Task: estimate the ML-r²SCAN+rVV10 result for NaTaTeO₆ [#113].
Answer: constant-volume specific heat (Cv, 298 K) 0.391 J g⁻¹ K⁻¹

Q: What does ML-DFT (r2SCAN) give for Ba₂₃Pt₁₁Au₂O₃₆ [#6]?
A: The constant-volume specific heat (Cv, 298 K) is 0.249 J g⁻¹ K⁻¹.

Task: estimate the ML-r²SCAN+U result for Na2CuSO [P-1].
Answer: constant-volume specific heat (Cv, 298 K) 0.699 J g⁻¹ K⁻¹

Task: estimate the ML-r²SCAN+rVV10 result for La₄GeTe₈ [#216].
Answer: constant-volume specific heat (Cv, 298 K) 0.192 J g⁻¹ K⁻¹

Q: What does ML-DFT (r2SCAN) give for Sr₃Sc₂P₄ [#62]?
A: The constant-volume specific heat (Cv, 298 K) is 0.435 J g⁻¹ K⁻¹.

Q: What does ML-r²SCAN+rVV10 give for Ba₃Cd₄Se₆S₁₀ [#14]?
A: The constant-volume specific heat (Cv, 298 K) is 0.324 J g⁻¹ K⁻¹.

Q: What does ML-r²SCAN+rVV10 give for Ba₂CdS₃ [#62]?
A: The constant-volume specific heat (Cv, 298 K) is 0.296 J g⁻¹ K⁻¹.

Task: estimate the ML-DFT (r2SCAN) result for Li₃Ac₂Ta₂Mn₃O₁₆ [#2].
Answer: constant-volume specific heat (Cv, 298 K) 0.391 J g⁻¹ K⁻¹

Task: estimate the ML-r²SCAN+U result for Sr₄Co₂Te₂Se₃O₉ [#15].
Answer: constant-volume specific heat (Cv, 298 K) 0.390 J g⁻¹ K⁻¹

Q: What does ML-DFT (r2SCAN) give for Sr₈Y₄Mn₄Se₅S₁₅ [#146]?
A: The constant-volume specific heat (Cv, 298 K) is 0.388 J g⁻¹ K⁻¹.

Q: What does ML-DFT (r2SCAN) give for MnErGaS₄ [#10]?
A: The constant-volume specific heat (Cv, 298 K) is 0.385 J g⁻¹ K⁻¹.

Task: estimate the ML-r²SCAN+U result for Mg₃₀FeNbO₃₂ [#123].
Answer: constant-volume specific heat (Cv, 298 K) 0.846 J g⁻¹ K⁻¹

Task: estimate the ML-r²SCAN+U result for GaCr(SbO₃)₂ [#148].
Answer: constant-volume specific heat (Cv, 298 K) 0.417 J g⁻¹ K⁻¹

Q: What does ML-DFT (r2SCAN) give for KBaAsO₄ [#62]?
A: The constant-volume specific heat (Cv, 298 K) is 0.440 J g⁻¹ K⁻¹.

Q: What does ML-DFT (r2SCAN) give for Ra₂WO₃F₄ [#9]?
A: The constant-volume specific heat (Cv, 298 K) is 0.281 J g⁻¹ K⁻¹.

Task: estimate the ML-r²SCAN+rVV10 result for In₂TeSe₄ [#87].
Answer: constant-volume specific heat (Cv, 298 K) 0.249 J g⁻¹ K⁻¹

Q: What does ML-r²SCAN+rVV10 give for CdInSbSe [R3m]?
A: The constant-volume specific heat (Cv, 298 K) is 0.224 J g⁻¹ K⁻¹.

Task: estimate the ML-r²SCAN+U result for KCoF₃ [#12].
Answer: constant-volume specific heat (Cv, 298 K) 0.720 J g⁻¹ K⁻¹

Q: What does ML-DFT (r2SCAN) give for Ta₆Nb₆B₂C₇ [#2]?
A: The constant-volume specific heat (Cv, 298 K) is 0.226 J g⁻¹ K⁻¹.

Task: estimate the ML-r²SCAN+U result for CrSn(ClO₄)₂ [#11].
Answer: constant-volume specific heat (Cv, 298 K) 0.581 J g⁻¹ K⁻¹

Q: What does ML-r²SCAN+U give for Ba₃FeSb₂O₆ [#164]?
A: The constant-volume specific heat (Cv, 298 K) is 0.327 J g⁻¹ K⁻¹.

Task: estimate the ML-r²SCAN+rVV10 result for NiMnTeS [#160].
Answer: constant-volume specific heat (Cv, 298 K) 0.342 J g⁻¹ K⁻¹

Q: What does ML-DFT (r2SCAN) give for LaNbO₄ [#13]?
A: The constant-volume specific heat (Cv, 298 K) is 0.396 J g⁻¹ K⁻¹.

Q: What does ML-DFT (r2SCAN) give for BaCaPtO3 [C2/m]?
A: The constant-volume specific heat (Cv, 298 K) is 0.303 J g⁻¹ K⁻¹.